Q: What does ML-GW (G0W0@r2SCAN) give for trigonal TcLi2O3F3 (P31m)?
A: The estimated VBM–CBM gap is 6.05 eV.

Task: estimate the ML-HSE06 result for monoclinic GaHf2C (Cc).
Answer: estimated VBM–CBM gap 0.00 eV

Task: estimate the ML-HSE06 result for tetragonal Pu2LaAsSi (P4/nmm).
Answer: estimated VBM–CBM gap 0.00 eV

Q: What does ML-HSE06 give for monoclinic Al4BaSe7 (Pc)?
A: The estimated VBM–CBM gap is 3.45 eV.

Q: What does ML-HSE06 give for triclinic Al3Sn12Pb16CuO48 (P1)?
A: The estimated VBM–CBM gap is 1.71 eV.

Q: What does ML-HSE06 give for orthorhombic Ba7SbSe5 (Cmcm)?
A: The estimated VBM–CBM gap is 0.00 eV.

Task: estimate the ML-HSE06 result for KNa2Pb3Hg3Au3Se12 (P2/m).
Answer: estimated VBM–CBM gap 1.14 eV

Task: estimate the ML-HSE06 result for tetragonal Ca4Sb2O (I4/mmm).
Answer: estimated VBM–CBM gap 1.54 eV

Q: What does an ML model of an optimally tuned hybrid with spin-orbit coupling give for monoclinic calcium metaphosphate (P21/c)?
A: The estimated VBM–CBM gap is 10.00 eV.

Q: What does ML-HSE06 give for Y24AlGa7Si21Ge3 (Cmcm)?
A: The estimated VBM–CBM gap is 0.00 eV.

Q: What does ML-HSE06 give for Na2HI (P4/nmm)?
A: The estimated VBM–CBM gap is 4.78 eV.

Task: estimate the ML-DD-r2SCANH with spin-orbit coupling result for monoclinic Ag2BaSiSe2O2 (C2).
Answer: estimated VBM–CBM gap 2.26 eV

Q: What does ML-HSE06 give for monoclinic SrSnP2O8 (C2/c)?
A: The estimated VBM–CBM gap is 5.88 eV.

Q: What does ML-HSE06 give for monoclinic Fe4PbO8 (C2/m)?
A: The estimated VBM–CBM gap is 2.52 eV.

Task: estimate the ML-HSE06 result for orthorhombic Al6RbKGe2Sb4 (Pmn21).
Answer: estimated VBM–CBM gap 0.74 eV

Q: What does ML-HSE06 give for triclinic Os2Ni27O30 (P-1)?
A: The estimated VBM–CBM gap is 1.78 eV.

Q: What does ML-G0W0 with spin-orbit coupling give for monoclinic Al2Ga2BeO7 (P21)?
A: The estimated VBM–CBM gap is 6.76 eV.

Q: What does ML-G0W0 with spin-orbit coupling give for Y3V2PO12 (R3m)?
A: The estimated VBM–CBM gap is 5.45 eV.

Q: What does ML-DD-RSH-CAM with spin-orbit coupling give for rhombohedral H13C11N2Cl3O2 (R3)?
A: The estimated VBM–CBM gap is 7.13 eV.

Task: estimate the ML-HSE06 result for Zn2GaSe (C2/m).
Answer: estimated VBM–CBM gap 0.00 eV

Q: What does ML-HSE06 give for triclinic V3MgMo4O12 (P-1)?
A: The estimated VBM–CBM gap is 1.54 eV.

Q: What does ML-DD-r2SCANH with spin-orbit coupling give for rhombohedral Ti2BiTlS6 (R3m)?
A: The estimated VBM–CBM gap is 0.95 eV.

Task: estimate the ML-HSE06+D3 result for triclinic SnZnAg2TeO3 (P1).
Answer: estimated VBM–CBM gap 0.73 eV

Q: What does ML-HSE06 give for tetragonal PdCs2I2Br4 (I4/mmm)?
A: The estimated VBM–CBM gap is 0.98 eV.

Task: estimate the ML-HSE06 result for RbScO2 (R-3m).
Answer: estimated VBM–CBM gap 4.98 eV

Task: estimate the ML-HSE06 result for Li3Pb3I2BrO3 (C2/m).
Answer: estimated VBM–CBM gap 3.19 eV

Task: estimate the ML-HSE06 result for Al3Ga3As2O14 (R3m).
Answer: estimated VBM–CBM gap 4.38 eV

Q: What does ML-DD-r2SCANH with spin-orbit coupling give for orthorhombic Au2CdGeS4 (I222)?
A: The estimated VBM–CBM gap is 2.46 eV.

Task: estimate the ML-HSE06 result for Y2Ni3P4 (P-4m2).
Answer: estimated VBM–CBM gap 0.00 eV

Q: What does ML-HSE06 give for trigonal Sn3AgRb10 (P-3c1)?
A: The estimated VBM–CBM gap is 0.00 eV.

Q: What does ML-HSE06 give for cubic Be3Zn4Ge3O13 (P-43n)?
A: The estimated VBM–CBM gap is 4.86 eV.

Task: estimate the ML-HSE06 result for monoclinic Mg3Co9SiSn7O16 (P21/c).
Answer: estimated VBM–CBM gap 0.08 eV